# Approximate values from a learned model for real and hypothetical materials (not calculations)

1. amorphous P52Al41Si7 oxide: ML-r2SCAN+rVV10 (remark: a learned potential made the glass) mass density ρ_m 2.5 g/cm^3
2. amorphous Al43Hf37Si20 oxide: ML-r2SCAN+rVV10 (remark: a learned potential made the glass) mass density ρ_m 5.6 g/cm^3
3. amorphous Ag73Si11Ge10Hf6 oxide: ML-r2SCAN+rVV10 (remark: a learned potential made the glass) mass density ρ_m 6.8 g/cm^3
4. amorphous In18.9Sn8.3Ga7.1Zn5.1O60.6: ML-r2SCAN+rVV10 (remark: a learned potential made the glass) mass density ρ_m 6.5 g/cm^3
5. amorphous Si27.7Sn3P2.3O67.1: ML-r2SCAN+rVV10 (remark: a learned potential made the glass) mass density ρ_m 2.6 g/cm^3
6. amorphous HfGaTe (atomic ratio Hf:Ga:Te = 49:19:32): ML-r2SCAN+rVV10 (remark: a learned potential made the glass) mass density ρ_m 10.1 g/cm^3
7. amorphous B20.6Te16.2O63.2: ML-r2SCAN+rVV10 (remark: a learned potential made the glass) mass density ρ_m 4.1 g/cm^3
8. amorphous Ag43Si31Ga26 oxide: ML-r2SCAN+rVV10 (remark: a learned potential made the glass) mass density ρ_m 5.0 g/cm^3
9. amorphous Zr15.2Ta6.5Ge6.1Si4.5O67.7: ML-r2SCAN+rVV10 (remark: a learned potential made the glass) mass density ρ_m 5.3 g/cm^3
10. amorphous Hf17.6Zr10.3Y6.5O65.6: ML-r2SCAN+rVV10 (remark: a learned potential made the glass) mass density ρ_m 7.5 g/cm^3
11. amorphous Ga21.4La12.5Zr5.1O61: ML-r2SCAN+rVV10 (remark: a learned potential made the glass) mass density ρ_m 5.6 g/cm^3
12. amorphous Hf23.9Pb8.7Si3.6O63.8: ML-r2SCAN+rVV10 (remark: a learned potential made the glass) mass density ρ_m 8.5 g/cm^3
13. amorphous Ta17.8Bi15.1O67.1: ML-r2SCAN+rVV10 (remark: a learned potential made the glass) mass density ρ_m 8.3 g/cm^3
14. amorphous Hf–Al–Ba–O–N (21.9 at.% Hf, 9.8 at.% Al, 6.1 at.% Ba, 57.2 at.% O and 5 at.% N): ML-r2SCAN+rVV10 (remark: a learned potential made the glass) mass density ρ_m 7.3 g/cm^3
15. amorphous Si17.6Sr9.5P8.1O64.9: ML-r2SCAN+rVV10 (remark: a learned potential made the glass) mass density ρ_m 3.0 g/cm^3
16. amorphous Zr51Mg49 oxide: ML-r2SCAN+rVV10 (remark: a learned potential made the glass) mass density ρ_m 4.5 g/cm^3
17. amorphous CoSrSi (atomic ratio Co:Sr:Si = 86:7:7): ML-DFT-r2SCAN (remark: a learned potential made the glass) mass density ρ_m 7.6 g/cm^3
18. amorphous GeAsTeSe (atomic ratio Ge:As:Te:Se = 44:20:4:32): ML-r2SCAN+rVV10 (remark: a learned potential made the glass) mass density ρ_m 4.9 g/cm^3
19. amorphous In30.8Mg3.2Ge2.8Sn2.8O60.5: ML-r2SCAN+rVV10 (remark: a learned potential made the glass) mass density ρ_m 6.5 g/cm^3
20. amorphous Si–Y–Al–O–N (26.1 at.% Si, 9.4 at.% Y, 5.3 at.% Al, 29.6 at.% O and 29.6 at.% N): ML-r2SCAN+rVV10 (remark: a learned potential made the glass) mass density ρ_m 3.5 g/cm^3
21. amorphous In38Ge3Ga54S5: ML-r2SCAN+rVV10 (remark: a learned potential made the glass) mass density ρ_m 6.1 g/cm^3
22. amorphous Hf27Si4.3Ti2O66.7: ML-r2SCAN+rVV10 (remark: a learned potential made the glass) mass density ρ_m 8.2 g/cm^3
23. amorphous FeNiZr (atomic ratio Fe:Ni:Zr = 47:34:19): ML-DFT-r2SCAN (remark: a learned potential made the glass) mass density ρ_m 7.8 g/cm^3
24. amorphous B81Si19 oxide: ML-r2SCAN+rVV10 (remark: a learned potential made the glass) mass density ρ_m 2.0 g/cm^3